Q: What does ML-r²SCAN give for a-ZnO-WO₃ (molar ratio 76:24) (remark: a learned potential made the glass)?
A: The ε(0) is 13.3.

Task: estimate the ML-r²SCAN result for a-BaO-Nb₂O₅ (molar ratio 85.1:14.9) (remark: a learned potential made the glass).
Answer: ε(0) 16.2

Q: What does ML-r²SCAN give for amorphous Si55Sc19Co14Mg12 oxynitride with 18% N (remark: a learned potential made the glass)?
A: The ε(0) is 8.9.

Task: estimate the ML-r²SCAN result for a-TiO₂-Al₂O₃-Ta₂O₅ (molar ratio 84.4:9.2:6.4) (remark: a learned potential made the glass).
Answer: ε(0) 24.8

Q: What does ML-r²SCAN give for a-Si₀.₅₅Ba₀.₃₁Al₀.₁₄O₁.₄₆N₀.₁₁ (remark: a learned potential made the glass)?
A: The ε(0) is 8.8.

Task: estimate the ML-r²SCAN result for a-Hf₀.₈₄Si₀.₁₂Ta₀.₀₄O₁.₅₇N₀.₃ (remark: a learned potential made the glass).
Answer: ε(0) 18.7

Q: What does ML-r²SCAN give for amorphous Zr52Cr48 oxynitride with 13% N (remark: a learned potential made the glass)?
A: The ε(0) is 20.2.

Q: What does ML-r²SCAN give for amorphous Bi96Sr4 oxynitride with 48% N (remark: a learned potential made the glass)?
A: The ε(0) is 27.3.

Task: estimate the ML-r²SCAN result for a-TeO₂-Ta₂O₅ (molar ratio 91.3:8.7) (remark: a learned potential made the glass).
Answer: ε(0) 24.1

Q: What does ML-r²SCAN give for a-Al₀.₈₇Pb₀.₁₃O₀.₃₇N₀.₇₁ (remark: a learned potential made the glass)?
A: The ε(0) is 11.9.

Q: What does ML-r²SCAN give for a-HfO₂-ZnO-MgO (molar ratio 71:26:3) (remark: a learned potential made the glass)?
A: The ε(0) is 18.3.

Task: estimate the ML-r²SCAN result for a-Te₀.₅₃Si₀.₄₇O₁.₂₆N₀.₄₉ (remark: a learned potential made the glass).
Answer: ε(0) 12.2

Q: What does ML-r²SCAN give for amorphous Si83Sr10Y7 oxide (remark: a learned potential made the glass)?
A: The ε(0) is 5.57.

Q: What does ML-r²SCAN give for a-SnO₂-ZnO-GeO₂-Al₂O₃ (molar ratio 47.7:38.3:10.4:3.6) (remark: a learned potential made the glass)?
A: The ε(0) is 13.6.

Task: estimate the ML-r²SCAN result for amorphous 90.7ZnO·9.3In$_{2}$O$_{3}$ (remark: a learned potential made the glass).
Answer: ε(0) 13.0

Q: What does ML-r²SCAN give for a-Y₂O₃-SrO (molar ratio 72.4:27.6) (remark: a learned potential made the glass)?
A: The ε(0) is 17.0.

Q: What does ML-r²SCAN give for a-ZrO₂-Ta₂O₅-SiO₂-TiO₂ (molar ratio 61.5:18.3:13:7.1) (remark: a learned potential made the glass)?
A: The ε(0) is 18.9.

Q: What does ML-r²SCAN give for amorphous Ti58Zr42 oxide (remark: a learned potential made the glass)?
A: The ε(0) is 27.6.

Task: estimate the ML-r²SCAN result for a-Si₀.₅₇Al₀.₂₃B₀.₁₂Ba₀.₀₈O₀.₈₉N₀.₅₇ (remark: a learned potential made the glass).
Answer: ε(0) 7.34

Task: estimate the ML-r²SCAN result for a-Sc₀.₅₂Si₀.₄₈O₁.₂₇N₀.₃₂ (remark: a learned potential made the glass).
Answer: ε(0) 12.2

Task: estimate the ML-r²SCAN result for a-Mg₀.₅₇Si₀.₄₃O₁.₁₉N₀.₁₆ (remark: a learned potential made the glass).
Answer: ε(0) 8.2

Task: estimate the ML-r²SCAN result for a-B₂O₃-SiO₂-In₂O₃ (molar ratio 34.1:51.9:14.1) (remark: a learned potential made the glass).
Answer: ε(0) 5.59

Q: What does ML-r²SCAN give for amorphous Nb55Al45 oxide (remark: a learned potential made the glass)?
A: The ε(0) is 15.0.

Task: estimate the ML-r²SCAN result for a-ZnO-In₂O₃-WO₃-SiO₂ (molar ratio 75.5:6.4:11.7:6.4) (remark: a learned potential made the glass).
Answer: ε(0) 13.8

Task: estimate the ML-r²SCAN result for a-In₂O₃-Ga₂O₃-ZnO (28.1 mol% In₂O₃ and 28.1 mol% Ga₂O₃, balance ZnO) (remark: a learned potential made the glass).
Answer: ε(0) 13.7

Task: estimate the ML-r²SCAN result for a-ZrO₂-MgO-La₂O₃-HfO₂ (molar ratio 44.1:28.2:13:14.7) (remark: a learned potential made the glass).
Answer: ε(0) 21.4

Task: estimate the ML-r²SCAN result for a-In₂O₃-HfO₂-Ga₂O₃-ZnO (molar ratio 34.1:28.1:14.1:23.7) (remark: a learned potential made the glass).
Answer: ε(0) 15.8

Task: estimate the ML-r²SCAN result for amorphous Hf41B28La23Ta8 oxide (remark: a learned potential made the glass).
Answer: ε(0) 16.4

Q: What does ML-r²SCAN give for a-C₀.₃₂H₀.₆₈ (2.168 g/cc) (remark: a learned potential made the glass)?
A: The ε(0) is 5.41.

Q: What does ML-r²SCAN give for amorphous Y51Ta34Zn8Sn7 oxide (remark: a learned potential made the glass)?
A: The ε(0) is 19.2.

Q: What does ML-r²SCAN give for a-Ge₃₄Te₃₀Sb₂₃Se₁₃ (remark: a learned potential made the glass)?
A: The ε(0) is 33.7.

Q: What does ML-r²SCAN give for a-ZrO₂-Ta₂O₅-SiO₂ (molar ratio 86.5:8.1:5.4) (remark: a learned potential made the glass)?
A: The ε(0) is 22.2.